ML estimates for materials that may not exist (not simulated directly)

When Al vacancy in AgCd2AlSe4 [I-42m] (in the growth that favours it most) is calculated with ML-r2SCAN+rVV10 with HSE06 band edges (remark: further charges may be stable), the defect formation energy with E_F halfway between the VBM and CBM is 2.24 eV. We ran ML-r²SCAN on YCuO3 [Pbcm] (at 300 K) and found that its isotopically pure lattice thermal conductivity is 10.9 W m-1 K-1. When a NbCrN contact to N-terminated diamond (111) is calculated with ML-r2SCAN with HSE06 band edges (remark: this method failed a lab check), the electron injection barrier is 1.99 eV. When In0.625Al0.375As/AlAs0.4375Sb0.5625 on InP(001) is calculated with ML-HSE06 + SOC (remark: this method failed a lab check), the valence band lineup (In₀.₆₂₅Al₀.₃₇₅As measured from AlAs₀.₄₃₇₅Sb₀.₅₆₂₅) is -0.23 eV. When Ca (001) bonded to Ta₃N₅ (110) is calculated with ML-r2SCAN+rVV10 (remark: this method failed a lab check), the interface separation energy is 1.77 J m⁻². We ran ML-r²SCAN on the Cu₁₅Zn₈InSi₈Te₁₆S₁₆(0 1 0) surface [#1] and found that its valence band maximum below the vacuum level is 5.13 eV. When Hf₇Cr₃C₅Cl₇ [#62] is calculated with ML-r²SCAN, the ΔE_f is -1.24 eV per atom. We ran ML-r2SCAN with HSE06 band edges on C on O's site in HgTiO3 [C2/c] (remark: further charges may be stable) and found that its (0/-1) acceptor level above the valence band is 2.37 eV. When amorphous Pr56Si34Ti10 oxide is calculated with an ML model of a learned potential, the volumetric mass density is 4.91 g/cc. We ran ML-r2SCAN with HSE06 band edges on Ni on Ag's site in AgIn5S8 [F-43m] (remark: further charges may be stable) and found that its (+1/0) donor level above the valence band is 0.80 eV. We ran ML-r²SCAN on the (11-20) surface of Rb2HfSi3O9 [P63/m] and found that its surface formation energy is 1.14 J m⁻². When BiMg₂S₂(PS₄) [#38] is calculated with ML-r2SCAN+rVV10, the shear modulus of elasticity is 16.9 GPa.